Formula	Space group	Method	Estimated band gap [eV]
Ti6Mo5Fe	No. 71	ML-r2SCAN	0.0